Machine-learning estimates for known or invented materials.

According to ML-r²SCAN, TiNb$_{3}$Sn$_{2}$CS [Fmmm] has a bulk modulus of 129 GPa.
According to ML-r²SCAN+U, LaNiPoO$_{6}$ [C2] has a bulk modulus of 125 GPa.
At the ML-r²SCAN+U+rVV10 level, Pt2O3 [P-1] shows a bulk modulus of 195 GPa.
At the ML-r²SCAN+U level, Sr$_{2}$Ti$_{9}$CrGeO$_{23}$ [P1] shows a bulk modulus of 105 GPa.